# Approximate values from a learned model

Compound, Theory, Remark, Result
amorphous Si71Zn29 oxynitride with 32% N, ML-HSE06 hybrid DFT, a learned potential made the glass, estimated band gap including tail states 3.93 eV
amorphous As11Sb14Si10Se50Te15, ML-HSE06 hybrid DFT, a learned potential made the glass, estimated electronic band gap ignoring tail states 2.01 eV
amorphous As–S (55 at.% As and 45 at.% S), ML-r2SCAN+D3, a learned potential made the glass, estimated electronic band gap ignoring tail states 1.82 eV
"amorphous Mg–As–Te–Se (9 at.% Mg, 4 at.% As, 67 at.% Te and 20 at.% Se)", ML-HSE06 hybrid DFT, a learned potential made the glass, estimated electronic band gap ignoring tail states 1.36 eV